A machine-learned model estimated all of the following values to approximate the stated functional; they are not calculations or measurements. Some random noise has been added.

Entry for interstitial Ag located at the Ge(001)/amorphous HfO2 boundary (remark: an idealized interface; a learned potential made the glass): surrogate r2SCAN dopant segregation energy (positive if the dopant prefers the semiconductor interior to every interface site) = -1.3 eV.
The predicted dopant segregation energy for Mg on a host lattice site at the Si(111) face beneath a layer of Yb (remark: an idealized interface), using surrogate r2SCAN, is about -1.46 eV.
[surrogate r2SCAN] The bulk-to-interface segregation energy for a substitutional Si atom at the junction of Mo3Si and Ge(001) (remark: an idealized interface) is -0.06 eV.
With surrogate r2SCAN, the interface segregation energy (referenced to the dopant inside the semiconductor, negative if the best interface site attracts it) for the O interstitial at the plane of contact between ZrSi2 and Ge(111) (remark: an idealized interface) is -1.4 eV.
The surrogate r2SCAN result for the interfacial segregation energy of a single N interstitial at the buried interface of Ta-covered Ge(111) (remark: an idealized interface) is -5.2 eV.
Evaluating the interfacial dopant segregation energy for the Ti_i defect at the boundary between Ge(111) and a film of Hf3Si2 (remark: an idealized interface) with surrogate r2SCAN gives -3.1 eV.
[surrogate r2SCAN] The segregation energy (final minus initial energy as the dopant leaves the semiconductor interior for the best interface site) for an interstitial Mn atom at an interface site in the NbB/Si(111) stack (remark: an idealized interface) is -1.84 eV.
With surrogate r2SCAN, the dopant segregation energy for interstitial Li at the LaGe (relaxed from COD 7222537)/Si(001) interface (remark: an idealized interface) is -0.6 eV.
Going by surrogate r2SCAN, the energy of segregation (dopant at the optimal interface site minus dopant in the semiconductor) for an interstitial Ti atom placed at the GdSi (FeB type)-on-Ge(001) interface (remark: an idealized interface) should be -2.8 eV.
The surrogate r2SCAN value of the minimum segregation energy (interface minus semiconductor interior, at the most favourable site) for the Se_Si substitutional defect at the interface of Si(001) with an overlayer of Hf3Ge2 (U3Si2 type) (remark: an idealized interface) is -2.7 eV.
